These calculated values have been blurred a little, so none is exact.

Turning to Al migration by the interstitial mechanism in La2O3 (P-3m1, hexagonal, charge +3) (remark: The lowest form distorts the whole of the smaller supercell, so paths through it had only the larger one's lighter search; The lowest form's or the saddle's largest moves, in the smaller cell and then in HSE06, add up to over 0.8 Å, so HSE06's value is less sure), the approximate DFT-r2SCAN upper limit of the migration energy for three-dimensional diffusion amounts to about 2.6 eV.
In the case of the crystalline NbAlC2/amorphous Al2O3 interface, interfacial oxygen 4.5 nm⁻² (remark: a learned potential made the glass), the work of separation W_sep without relaxation from approximate DFT-r2SCAN is about 2.94 J/m².
For interstitial N next to interstitial N in diamond cubic Si (Fd-3m), the approximate DFT-HSE06 binding energy (positive means attraction) for Fermi energy at the valence band edge is 2.96 eV.
Checked the approximate DFT-r2SCAN highest transition-state energy among solute hops for the sulfur–vacancy pair moving on the oxygen sublattice in rhombohedral AlLaO3 (R-3c, 2+ charge state) and got about 0.7 eV.
Modelling a defect pair of titanium replacing hafnium and gallium replacing hafnium in ordered Hf0.5Zr0.5O2 (Pc, ordered alloy phase) with approximate PBE0, one finds that the binding energy (positive means attraction) for Ga_Hf^{-} + Ti_Hf^{0} -> (Ga_Hf-Ti_Hf)^{-} is 0.23 eV.
For Y on Ca's site next to Y on Ca's site in CaF2 (Fm-3m) (remark: the host may rearrange around Y_Ca–Y_Ca(-1); the host may rearrange around Y_Ca–Y_Ca(-2)), the E(-/2-) - E_VBM expected from approximate DFT-r2SCAN is about 8.4 eV.
Here the E(-/3-) - E_VBM for a defect pair of sodium replacing strontium and magnesium replacing titanium in tetragonal TiSrO3 (I4/mcm) (remark: sensitive to the host's soft mode; the perfect host can distort, which the reference lacks; the host may rearrange around Mg_Ti–Na_Sr(-1)) is given by approximate DFT-r2SCAN as about 0.6 eV.
The approximate DFT-HSE06 value of the E_CBM - E(-/2-) for a defect pair of germanium replacing yttrium and fluorine replacing oxygen in cubic Y2O3 is 0.70 eV.
For a system consisting of the Ge/Si(110) heterojunction with Tl on an interfacial Ge or Si site (1.59×10¹⁴/cm²), the approximate DFT-HSE06 ΔE vs. main interface site (Ge site, atomic layer 1 of Ge) is 0.0 eV.
For the interfacial segregation energy (Si bulk reference) for the Ge/Si(110) heterojunction with Mg on an interfacial Ge or Si site (1.59×10¹⁴/cm²), the approximate DFT-r2SCAN value is -1.0 eV.
